Within ML-r2SCAN meta-GGA, RbAgHfSeS2 (space group C2/c) is found to have a mean electron effective mass of 0.9 m_e.